ML-r2SCAN predicts that Sc₂PdAs [P4/mmm] has a width of hyperbolic range of 0.000 eV.

ML-r2SCAN gives Ba2Rh3ZrSi4 [P-4m2] a width of hyperbolic range of 0.000 eV.

ML-r2SCAN gives ordered Al₂Ge₀.₅Si₀.₅C [P6̄m2] a width of hyperbolic range of 0.753 eV.

ML-r2SCAN gives AgSi₂Al₂ [R3̄m] a width of hyperbolic range of 0.001 eV.

ML-r2SCAN gives Cu₂Pt₃Ge [R3̄m] a width of hyperbolic range of 0.000 eV.

ML-r2SCAN predicts that Sr₄TiZn₂Ga₂₁Ag₁₅ [P4mm] has a width of hyperbolic range of 0.000 eV.

ML-r2SCAN predicts that La₂GePt₃Al₄ [P4̄m2] has a width of hyperbolic range of 0.000 eV.

ML-r2SCAN predicts that Ca6SnAl [Cmm2] has a width of hyperbolic range of 0.000 eV.

ML-r2SCAN predicts that InPd₂Ge [Pnma] has a width of hyperbolic range of 0.000 eV.

ML-r2SCAN predicts that Ti₂IrSb [R3̄m] has a width of hyperbolic range of 0.000 eV.

ML-r2SCAN predicts that CuV2WSe4 [I-4] has a width of hyperbolic range of 0.000 eV.

ML-r2SCAN gives YTi₂Cu₂MoO₃ [C2/m] a width of hyperbolic range of 0.099 eV.

ML-r2SCAN predicts that Ag₅YGa₂ [Immm] has a width of hyperbolic range of 0.000 eV.

ML-r2SCAN gives Pt3Zn2Cu [P4/mmm] a width of hyperbolic range of 0.000 eV.

ML-r2SCAN predicts that NbMoPd₆ [Pmn2₁] has a width of hyperbolic range of 0.000 eV.

ML-r2SCAN gives Y₃Ni₇Zn₂ [R3̄m] a width of hyperbolic range of 0.000 eV.

ML-r2SCAN predicts that La₂MgSi₂ [P4/mbm] has a width of hyperbolic range of 0.000 eV.

ML-r2SCAN gives Ca3Zn9Rh2 [Immm] a width of hyperbolic range of 0.000 eV.

ML-r2SCAN predicts that BaTa₂Al₆₂Co [P4/mmm] has a width of hyperbolic range of 0.000 eV.

ML-r2SCAN predicts that Hf₂Rh₃Au [P4mm] has a width of hyperbolic range of 0.000 eV.

ML-r2SCAN predicts that Gd4MgAlCo2Si5 [Pmc21] has a width of hyperbolic range of 0.000 eV.

ML-r2SCAN predicts that SrScNi₂Zn [I4̄m2] has a width of hyperbolic range of 0.000 eV.

ML-r2SCAN predicts that Sr₂Si₆Pt₃ [Aem2] has a width of hyperbolic range of 0.000 eV.

ML-r2SCAN predicts that Ba₂Sr₇ [P3̄1m] has a width of hyperbolic range of 0.000 eV.